Machine-learning estimates, not calculations

Calculations on Zr on Ga's site next to interstitial Co in zinc-blende GaAs (space group F-43m) with ML-HSE06 (remark: shallow levels aren't counted) yield a transition level ε(0/+2) measured from the VBM of 1.21 eV. Calculations on a Sn-on-Zr substitution paired with a Lu-on-Zr substitution in baddeleyite (zirconium(IV) oxide) with surrogate HSE06 yield a pair binding energy (isolated defects minus complex) for (Lu_Zr–Sn_Zr)^-1 from Lu_Zr^-1 + Sn_Zr^0 of 0.09 eV. Calculations on an interstitial Cu atom paired with substitutional vanadium in elemental silicon (Si) with ML-predicted HSE06 (remark: shallow levels aren't counted) yield a transition level ε(0/+1) measured down from the CBM of 0.67 eV. Calculations on an interstitial H atom paired with a Fe-on-Al substitution in aluminium nitride (AlN) with surrogate HSE06 yield a pair binding energy (isolated defects minus complex) for (Fe_Al–H_i)^-2 from Fe_Al^-1 + H_i^-1 of -0.21 eV. Calculations on an O-on-P substitution paired with a C-on-P substitution in gallium monophosphide (GaP) with ML-predicted HSE06 yield a pair binding energy (isolated defects minus complex) for (C_P–O_P)^-2 from C_P^-1 + O_P^-1 of -0.15 eV. With estimated r2SCAN, we obtain for C migration by the vacancy mechanism in ZnSe (space group F-43m) (zinc-blende, on Se's site, paired with a vacancy of Se, charge -2) a migration barrier of 2.34 eV. Calculations on a Zr-on-Zn substitution paired with an I-on-O substitution in zinc monoxide (ZnO) with surrogate HSE06 yield a pair binding energy (isolated defects minus complex) for neutral defects of -0.87 eV. With ML-predicted HSE06, we obtain for Sr on In's site next to a vacancy of Ga in InGaZnO4 (space group P2/m) (an ordered alloy) (remark: shallow levels aren't counted) a transition level ε(-3/-1) measured from the VBM of 2.09 eV. With estimated HSE06, we obtain for Hf on Al's site next to interstitial Mn in rhombohedral LaAlO3 (space group R-3c) a pair binding energy (isolated defects minus complex) for (Hf_Al–Mn_i)^+5 from Hf_Al^+1 + Mn_i^+4 of -0.56 eV. With ML-estimated HSE06, we obtain for a Se-on-N substitution paired with a C-on-N substitution in gallium mononitride (GaN) a pair binding energy (isolated defects minus complex) for neutral defects of 2.91 eV. With surrogate HSE06, we obtain for B on Mo's site next to Ta on Mo's site in 2H-MoS2 (space group P63/mmc) a pair binding energy (isolated defects minus complex) for EF at midgap of -0.35 eV. Calculations on a Nb-on-Ti substitution paired with a Lu-on-Ti substitution in rutile titanium(IV) oxide (space group P42/mnm, #136) with ML-estimated HSE06 yield a pair binding energy (isolated defects minus complex) for Fermi level at the host's own trapped hole's level of 0.01 eV.